* MoP/Si(001) Schottky contact: ML-r2SCAN interfacial energy per unit area (γ_int) 1.5 J m-2
* Ta5B6 on ZnO(000-1): ML-r2SCAN interfacial energy per unit area (γ_int) -0.3 J m-2
* Ni2Ge on Si(001), with segregated Sn: ML-r2SCAN interfacial energy per unit area (γ_int) 0.6 J m-2
* ScP/AlN(000-1) Schottky contact: ML-r2SCAN interfacial energy per unit area (γ_int) 2.0 J m-2
* Ni3Sn4/CdTe(110) Schottky contact: ML-r2SCAN interfacial energy per unit area (γ_int) 0.8 J m-2
* GdSi2/ZnS(110) Schottky contact: ML-r2SCAN interfacial energy per unit area (γ_int) -0.8 J m-2
* HfRh3/Si(111) Schottky contact, with Sc segregated at the interface: ML-r2SCAN interfacial energy per unit area (γ_int) -1.3 J m-2
* Zr5Si3 on 3C-SiC(110): ML-r2SCAN interfacial energy per unit area (γ_int) 2.1 J m-2
* Pt2Te3 on GaN(000-1): ML-r2SCAN interfacial energy per unit area (γ_int) 1.6 J m-2
* Ta2Co/O-terminated diamond(111) Schottky contact: ML-r2SCAN interfacial energy per unit area (γ_int) -4.8 J m-2
* Ni2In on BeTe(001): ML-r2SCAN interfacial energy per unit area (γ_int) 0.4 J m-2
* VPt3/CdS(000-1) Schottky contact: ML-r2SCAN interfacial energy per unit area (γ_int) 1.0 J m-2
* Au5Sn/AlN(0001) Schottky contact: ML-r2SCAN interfacial energy per unit area (γ_int) 1.4 J m-2
* Ti5Ge3/H-terminated diamond(111) Schottky contact: ML-r2SCAN interfacial energy per unit area (γ_int) 0.8 J m-2
* GdSi/InAlAs2(001) Schottky contact: ML-r2SCAN interfacial energy per unit area (γ_int) -0.4 J m-2
* FeNi/Si(111) Schottky contact, with Ba segregated at the interface: ML-r2SCAN interfacial energy per unit area (γ_int) 0.9 J m-2
* TaGe2/InAlAs2(110) Schottky contact: ML-r2SCAN interfacial energy per unit area (γ_int) 1.2 J m-2
* TiNiGa/Ge(110) Schottky contact: ML-r2SCAN interfacial energy per unit area (γ_int) 0.7 J m-2
* Tb/GaAs(110) Schottky contact: ML-r2SCAN interfacial energy per unit area (γ_int) -3.4 J m-2
* IrGe on AlP(001): ML-r2SCAN interfacial energy per unit area (γ_int) 0.9 J m-2
* Ca3Au/Si(110) Schottky contact: ML-r2SCAN interfacial energy per unit area (γ_int) 0.1 J m-2
* VGe2/ZnO(10-10) Schottky contact: ML-r2SCAN interfacial energy per unit area (γ_int) 1.1 J m-2
* Fe3Si/AlGaAs2(001) Schottky contact: ML-r2SCAN interfacial energy per unit area (γ_int) 2.1 J m-2
* MgIn on 3C-SiC(001): ML-r2SCAN interfacial energy per unit area (γ_int) 1.7 J m-2